Estimates for ideal, clean interfaces

Crystal	Method	Remark	Work of separation [J m-2]
R-3m RbHoSe2(10-14) on P63/mmc MoTe2(0001)	ML-predicted r²SCAN+rVV10	-	0.31
tetragonal In(101) on a tetragonal NbP(101) substrate	ML-predicted r²SCAN+rVV10	-	2.05
cubic SrPd2(110) on a cubic PtAl(110) substrate	ML-predicted r²SCAN+rVV10	-	2.78
cubic Ta(100) on a trigonal CaCd2As2(10-11) substrate	ML-predicted r²SCAN+rVV10	this method failed a lab check: work of separation	2.19
cubic Ni(110) on a rhombohedral IrF3(0001) substrate	ML-predicted r²SCAN+rVV10	this method failed a lab check: work of separation	2.79
orthorhombic ZrGe2(010) on a cubic PrHg(110) substrate	ML-predicted r²SCAN+rVV10	-	2.24
orthorhombic PtGe(101) on a rhombohedral Ba2PCl(0001) substrate	ML-predicted r²SCAN+rVV10	this method failed a lab check: work of separation	0.59
tetragonal TaO2(100) on a rhombohedral La4Ti3O12(0001) substrate	ML-predicted r²SCAN+rVV10	this method failed a lab check: work of separation	0.88
hexagonal Ho(0001) on a hexagonal Ti2AlN(0001) substrate	ML-predicted r²SCAN+rVV10	-	3.35
CrB-type YSi(111) with a Cd(0001) overlayer	ML-predicted r²SCAN+rVV10	this method has passed no lab check, and failed one on pairs that react	1.33
hexagonal TaS2(0001) on a trigonal BaMg2Sb2(0001) substrate	ML-predicted r²SCAN+rVV10	this method failed a lab check: work of separation	0.81
hexagonal YSi2(11-20) on a cubic LaPb3(110) substrate	ML-predicted r²SCAN+rVV10	-	1.44
cubic HfIr3(111) on a monoclinic MoO2(10-1) substrate	ML-predicted r²SCAN+rVV10	-	2.92
Be(0001) on W2C(111) (ζ-Fe2N structure)	ML-predicted r²SCAN+rVV10	this method has passed no lab check, and failed one on pairs that react	3.17
monoclinic In2Si2O7(010) on a tetragonal SnO2(100) substrate	ML-predicted r²SCAN+rVV10	-	0.95
P6/mmm YSi2(11-20) on Immm V3B4(112)	ML-predicted r²SCAN+rVV10	-	2.72